## a-Al0.9Ta0.1O1.6 deposited on 4H-SiC
ML-r2SCAN with hybrid band edges results
remark: a learned potential made the glass; this method failed a lab check
electron injection barrier: 1.10 eV

## amorphous Zr0.7Y0.3O1.13N0.48 on GaN
ML-r2SCAN with hybrid band edges results
remark: a learned potential made the glass; this method failed a lab check
electron injection barrier: 0.83 eV

## amorphous Lu2O3 on monolayer WS2
ML-r2SCAN with hybrid band edges results
remark: a learned potential made the glass; this method failed a lab check
electron injection barrier: 2.80 eV

## a-Lu2Hf2O7 deposited on 1L MoTe2
ML-r2SCAN with hybrid band edges results
remark: a learned potential made the glass; this method failed a lab check
electron injection barrier: 2.33 eV

## a-La0.8Al0.2O1.29N0.14 deposited on InP
ML-r2SCAN with hybrid band edges results
remark: a learned potential made the glass; this method failed a lab check
electron injection barrier: 2.32 eV

## a-Mg0.7Ti0.3O1.3 deposited on 1L WS2
ML-r2SCAN with hybrid band edges results
remark: a learned potential made the glass; this method failed a lab check
electron injection barrier: 2.26 eV

## a-Al0.8Be0.2O1.4 deposited on Ge
ML-r2SCAN with hybrid band edges results
remark: a learned potential made the glass; this method failed a lab check
electron injection barrier: 3.02 eV

## a-HfMgO3 deposited on 1L MoSe2
ML-r2SCAN with hybrid band edges results
remark: a learned potential made the glass; this method failed a lab check
electron injection barrier: 2.58 eV